film of Fe3Ni on amorphous ZrO2 by ML-r2SCAN meta-GGA (remark: a learned potential made the glass) => work of separation W_sep without relaxation 2.1 J/m^2
crystalline HfTi on amorphous Al2O3 by ML-r2SCAN meta-GGA (remark: a learned potential made the glass) => work of separation W_sep without relaxation 4.3 J/m^2
film of Co3Ir on amorphous SiO2 by ML-r2SCAN meta-GGA (remark: a learned potential made the glass) => work of separation W_sep without relaxation 1.0 J/m^2
film of Rh3Pd on amorphous ZrO2 by ML-r2SCAN meta-GGA (remark: a learned potential made the glass) => work of separation W_sep without relaxation 1.5 J/m^2
film of Mo3Co on amorphous HfO2 by ML-r2SCAN meta-GGA (remark: a learned potential made the glass) => work of separation W_sep without relaxation 2.7 J/m^2
Ta3Bi on amorphous HfSiO4 by ML-r2SCAN meta-GGA (remark: a learned potential made the glass) => work of separation W_sep without relaxation 0.4 J/m^2
film of crystalline Pt3Mo on amorphous ZrO2 by ML-r2SCAN meta-GGA (remark: a learned potential made the glass) => work of separation W_sep without relaxation 2.4 J/m^2
film of largely disordered Ba3Al on amorphous HfSiO4, interfacial oxygen 2 nm⁻² by ML-r2SCAN meta-GGA (remark: a learned potential made the glass) => work of separation W_sep without relaxation 2.6 J/m^2